| Compound | Symmetry | Functional | Compression modulus [GPa] |
|---|---|---|---|
| Ra₄SnBi | I4mm | ML-r2SCAN+rVV10 | 18.7 |
| TmCuO₂ | P6₃/mmc | ML-r2SCAN meta-GGA | 140 |
| Ca₂PdSn₈ | I4/mmm | ML-r2SCAN meta-GGA | 53 |
| Na₄Mn₃Cl₁₀ | I4/mmm | ML-r2SCAN+U+rVV10 | 33.8 |
| Ba3Au2Si4 | I4/m | ML-r2SCAN meta-GGA | 58 |
| ZnGaAsTe | Pmn2₁ | ML-r2SCAN+rVV10 | 62 |
| YBi₃Ge₃Se₉S₃ | R3c | ML-r2SCAN meta-GGA | 30.6 |
| Li₂BeSiSe₄ | Pc | ML-r2SCAN+rVV10 | 44.7 |
| Ti5Re6Si7Ir14W8 | P4/mmm | ML-r2SCAN meta-GGA | 303 |
| Mn5Fe3Pt16 | Cm | ML-r2SCAN meta-GGA | 210 |
| Rb₂NaRuO₅ | P3₁ | ML-r2SCAN meta-GGA | 28.6 |
| C₁₅H₁₄ClCuN₃O₆ | P-1 | ML-r2SCAN+rVV10 | 18.8 |